Estimates from a network trained on simulations for known or invented materials.

With ML-r2SCAN+U, we obtain for NiTeO4 in P2/m a CBM effective mass of 0.39 m0.
With ML-r²SCAN, we obtain for crystalline Hf3YC4/a-ZrO2 (remark: a learned potential made the glass; this method failed a lab check) a metal gate effective work function of 3.64 eV.
With ML-r2SCAN+rVV10, we obtain for a bilayer of CrIO3 (remark: this method failed a lab check) a work of adhesion (W_ad) of 0.486 J/m^2.
With ML-r²SCAN, we obtain for Co2Ta9S6 in P-62m an ω_p of 1.48 eV.
With ML-r²SCAN, we obtain for the a-SiO2/a-HfO2 interface with Pr–In oxide interlayer (cation ratio 75:25) (remark: a learned potential made the glass; this method failed a lab check; the HfO2 is largely crystalline) a ΔV_T of -0.521 V.
Calculations on CaCo2O4 in Pmmn with ML-HSE yield an estimated band gap E_g of 3.93 eV.
Calculations on Cu3Au(111)/single-layer GaSe with ML-r2SCAN+rVV10 with HSE06 band edges (remark: this method failed a lab check) yield a Φ_Bn of 0.77 eV.
Calculations on a-La0.91Hf0.09O1.222N0.216 with ML-r2SCAN with HSE06's shift (remark: a learned potential made the glass; this method failed a lab check) yield an estimated band gap energy by the Tauc method of 3.26 eV.
Calculations on In0.1875Ga0.8125Sb/In0.375Al0.625As0.5Sb0.5 on GaSb(001) with ML-HSE06 with spin–orbit coupling (remark: this method failed a lab check) yield a ΔE_v (In0.1875Ga0.8125Sb relative to In0.375Al0.625As0.5Sb0.5) of 0.58 eV.
With ML-HSE, we obtain for tetragonal LuB2O4Br in P4/mmm an electronic part of the relative permittivity (ε_el) of 3.23.
With ML-r²SCAN, we obtain for monoclinic Sr2GeOF6 in Cc an estimated band gap E_g of 5.63 eV.
Calculations on the (001) surface of tetragonal Ca6CdO7 in P-4 (from the bulk band edges) with ML-HSE yield a VBM depth below vacuum of 4.95 eV.
With ML-r²SCAN, we obtain for orthorhombic YEr2Al3Cu in Pmm2 a modulus of elasticity in shear of 47.8 GPa.
With ML-r²SCAN, we obtain for the dilute limit of Mn doping in fcc titanium a heat of solution with respect to the pure elemental solute of -0.05 eV.
Calculations on the (210) surface of Co2SiO4 in Pnma (from the bulk band edges) with ML-HSE yield a VBM depth below vacuum of 7.06 eV.
Calculations on orthorhombic SrHf5N7 in Cmcm with ML-r²SCAN yield an enthalpy of formation of -1.85 eV per atom.